Neural-network predictions for known or invented materials.

| Crystal | Symmetry | Case | Theory | Remark | Result |
|---|---|---|---|---|---|
| Sr3Nb15BiRuPt8 | P-6m2 | - | ML-r²SCAN | - | predicted band gap 0.00 eV |
| Al0.3125Ga0.6875Sb/InAs0.1875P0.625Sb0.1875 on In0.125Al0.875Sb(001) | - | - | ML-HSE06 with spin–orbit coupling | this method failed a lab check | hole barrier from the first layer into the second 0.35 eV |
| β-Ga2O3/β-Al0.25Ga1.75O3 on β-In2O3(001) | - | - | an ML model of a dielectric-dependent hybrid with spin–orbit coupling | this method failed a lab check | electron barrier from the first layer into the second 0.15 eV |
| a-S39Si35Te26 | - | - | ML-r2SCAN+rVV10 | a learned potential made the glass | density 2.88 g/cm³ |
| Zn2V2O7 | C2/c | point defect Mn_Zn | an ML model of the study of a defect (r2SCAN, against HSE06's band edges) | further charges may be stable | defect's formation energy in mid-gap, under the growth that favours it -0.30 eV |
| amorphous SiO2/HfO2 with an oxide layer of 50% Ra and 50% Nb, at 3.6×10¹⁴ cations/cm² | - | - | ML-r²SCAN | a learned potential made the glass; this method failed a lab check; the HfO2 is largely crystalline | threshold shift -0.769 V |
| Sc6Ti6Ga3P2S3 | Cmcm | - | ML-r²SCAN | - | plasma frequency 1.98 eV |
| a-Si0.63Mg0.3Ti0.07O1.13N0.38 | - | - | ML-r²SCAN | a learned potential made the glass | formation energy -2.42 eV/atom |
| Ca2LuVN4 | I-4 | - | ML-HSE06 | - | static permittivity 14.4 |
| β-Zr2N2S(0001) with a L12 Ni3Si(110) overlayer | - | - | ML-r2SCAN+rVV10 with HSE06 band edges | this method failed a lab check | electron barrier 0.08 eV |
| amorphous Sn44Ge32Zn24 oxide | - | - | ML-r2SCAN+rVV10 | a learned potential made the glass | density 5.69 g/cm³ |
| Hf5Ge3/SiGe(001) interface | - | - | ML-r2SCAN with HSE06 band edges | this method failed a lab check | electron barrier 0.55 eV |
| Ba6Nb3AgAsO3 | P2_1/c | - | ML-r²SCAN | without LO-TO splitting | top optical phonon 488 cm-1 |
| CdBeSe2 | P-4m2 | point defect V_Se, under the most favorable growth conditions for the defect | ML-r2SCAN with HSE06 band edges | further charges may be stable | formation energy with Fermi level in mid gap 1.25 eV |
| YS2 | Pa-3 | - | ML-HSE06 | - | predicted band gap 2.55 eV |
| VSe2Br2 homobilayer | - | - | ML-r2SCAN+rVV10 | this method failed a lab check | work of separation 0.229 J/m² |